a-SiO₂/a-HfO₂ (oxide layer: 75% Sc + 25% Ta)
functional: ML-r2SCAN
remark: a learned potential made the glass; this method failed a lab check; the HfO2 is largely crystalline
change in threshold voltage: -0.100 V

a-SiO₂/a-HfO₂ (oxide layer: 75% In + 25% Dy)
functional: ML-r2SCAN
remark: a learned potential made the glass; this method failed a lab check; the HfO2 is largely crystalline
change in threshold voltage: -0.197 V

a-SiO₂/a-HfO₂ (oxide layer: 50% Al + 50% Po)
functional: ML-r2SCAN
remark: a learned potential made the glass; this method failed a lab check; the HfO2 is largely crystalline
change in threshold voltage: -0.600 V

a-SiO₂/a-HfO₂ (oxide layer: 50% Ta + 50% Tl)
functional: ML-r2SCAN
remark: a learned potential made the glass; this method failed a lab check; the HfO2 is largely crystalline
change in threshold voltage: -0.667 V

a-SiO₂/a-HfO₂ (oxide layer: 50% Ac + 50% Ga)
functional: ML-r2SCAN
remark: a learned potential made the glass; this method failed a lab check; the HfO2 is largely crystalline
change in threshold voltage: -0.366 V

a-SiO₂/a-HfO₂ (oxide layer: 75% Ta + 25% U)
functional: ML-r2SCAN
remark: a learned potential made the glass; this method failed a lab check; the HfO2 is largely crystalline
change in threshold voltage: -0.274 V

a-SiO₂/a-HfO₂ (oxide layer: 50% Sc + 50% Yb)
functional: ML-r2SCAN
remark: a learned potential made the glass; this method failed a lab check; the HfO2 is largely crystalline
change in threshold voltage: -0.179 V

amorphous SiO2/HfO2 with an oxide layer of 75% Sc and 25% Mo
functional: ML-r2SCAN
remark: a learned potential made the glass; this method failed a lab check; the HfO2 is largely crystalline
change in threshold voltage: -0.146 V

a-SiO₂/a-HfO₂ (oxide layer: 50% Ag + 50% Sm)
functional: ML-r2SCAN
remark: a learned potential made the glass; this method failed a lab check; the HfO2 is largely crystalline
change in threshold voltage: -0.842 V

a-SiO₂/a-HfO₂ (oxide layer: 75% Y + 25% Ti)
functional: ML-r2SCAN
remark: a learned potential made the glass; this method failed a lab check; the HfO2 is largely crystalline
change in threshold voltage: -0.276 V

a-SiO₂/a-HfO₂ (oxide layer: 75% Al + 25% V)
functional: ML-r2SCAN
remark: a learned potential made the glass; this method failed a lab check; the HfO2 is largely crystalline
change in threshold voltage: 0.123 V

a-SiO₂/a-HfO₂ (oxide layer: 75% Mg + 25% Ra)
functional: ML-r2SCAN
remark: a learned potential made the glass; this method failed a lab check; the HfO2 is largely crystalline
change in threshold voltage: -0.616 V

a-SiO₂/a-HfO₂ (oxide layer: 50% Ba + 50% Sn)
functional: ML-r2SCAN
remark: a learned potential made the glass; this method failed a lab check; the HfO2 is largely crystalline
change in threshold voltage: -0.796 V

amorphous SiO2/HfO2 with an oxide layer of 50% Gd and 50% Nd
functional: ML-r2SCAN
remark: a learned potential made the glass; this method failed a lab check; the HfO2 is largely crystalline
change in threshold voltage: -0.523 V

a-SiO₂/a-HfO₂ (oxide layer: 75% Sr + 25% Al)
functional: ML-r2SCAN
remark: a learned potential made the glass; this method failed a lab check; the HfO2 is largely crystalline
change in threshold voltage: -0.889 V

a-SiO₂/a-HfO₂ (oxide layer: 50% Eu + 50% Ge)
functional: ML-r2SCAN
remark: a learned potential made the glass; this method failed a lab check; the HfO2 is largely crystalline
change in threshold voltage: -0.279 V